Machine-learning estimates (not first-principles results)

Ni12Ge4As5Au2 (P4/mmm) was studied in ML-r2SCAN, where its interband ε2 (5 eV) equals 9.
Within ML-r2SCAN, Y2MgPt3Ga4 (P-4m2) is found to have an interband ε2 (3 eV) of 8.
TiPtMg (#164) was studied in ML-r2SCAN, where its interband ε2 (0.75 eV) equals 46.
LiCrP₄ (#5) was studied in ML-r2SCAN, where its largest spin moment within a sphere equals 2.1 μB.